Values estimated by a neural network for possibly hypothetical materials:

ML-r²SCAN+rVV10 on a learned potential's paths run on orthorhombic NiAgSI (Pmma, no. 51), interstitial Ag (Ag(i)) diffusion, ion charge: 1, path: the easiest finished: Em = 0.12 eV
ML-r2SCAN run on tetragonal AlNi4FeNb2B2 (P4/mbm, no. 127) finished: bulk modulus B0 = 219 GPa
ML-r²SCAN and HSE06 run on rhombohedral rubidium potassium silver fluoride Rb4K3AgF8 (R-3m, no. 166) finished: εs = 7.3
ML-r2SCAN run on tetragonal Al5PtAu4 intermetallic (P4/mmm, no. 123) finished: plasma energy ħω_p = 7.22 eV
ML-r2SCAN run on a-Ge23Sb24Se53 (remark: a learned potential made the glass) finished: static k value = 21.1
ML-HSE06+D3 run on hexagonal Mg2PuSI4Br (P6_3, no. 173) finished: predicted band-gap energy = 2.78 eV
ML-r²SCAN+U+rVV10 run on triclinic manganese titanium vanadium oxide MnTiV2O6(011) (P1, no. 1) finished: IP = 4.62 eV
ML-r²SCAN+rVV10 run on amorphous 70.1SiO2–21.4Al2O3–8.4Y2O3 (mol%) (remark: a learned potential made the glass) finished: E = 87 GPa
ML-r²SCAN+rVV10 run on monoclinic bismuth magnesium fluoride BiMgF6 (C2/m, no. 12) finished: mh* = 6.6 m₀
ML-r2SCAN run on monoclinic SbSnO2F (P2_1/m, no. 11) finished: conduction-band effective mass = 0.70 m₀
ML-r²SCAN with HSE06 band edges run on monoclinic CdCu2GeSe2S2 (C2, no. 5), missing Cd atom (VCd), in the growth regime where the defect forms most readily (remark: further charges may be stable) finished: formation energy with the Fermi level at midgap = 1.15 eV
ML-r2SCAN run on monoclinic Er3Ho2YSe3O18 (C2, no. 5) (remark: without LO-TO splitting) finished: top zone-centre optical mode = 792 cm^-1